compound & symmetry & theory & reflectance (650 nm) [%] \\
\hline
Hf2Nb2Al3 & P6/mmm & ML-r²SCAN & 60.8 \\
Chevrel-phase YMo$_{6}$Se$_{8}$ & - & ML-r²SCAN & 43.4 \\
Sr15Ca2Al15Bi4AsPd2 & P-6m2 & ML-r²SCAN & 47.9 \\
Ba$_{2}$IrSi$_{3}$ & Fmmm & ML-r²SCAN & 44.9 \\
PtSc$_{6}$Si$_{5}$ & Immm & ML-r²SCAN & 54.4 \\
Y$_{2}$Ir$_{4}$CuSn$_{3}$ & P$\bar{4}$m2 & ML-r²SCAN & 53.9 \\
Y$_{2}$Fe$_{8}$Co$_{5}$Si$_{2}$Ge$_{8}$ & P$\bar{4}$m2 & ML-r²SCAN & 51.2 \\
ScLa$_{2}$Rh$_{9}$ & P4/mmm & ML-r²SCAN & 69.6 \\
Nb$_{12}$CoNi$_{2}$Ru$_{3}$ & I422 & ML-r²SCAN & 64.5 \\
Sc$_{2}$SbAs & P$\bar{3}$m1 & ML-r²SCAN & 41.8 \\
Y$_{4}$TiAs$_{5}$ & I4/m & ML-r²SCAN & 39.2 \\
RbZnCrCu4Te3Se6 & I4/mmm & ML-r2SCAN+rVV10 & 34.8 \\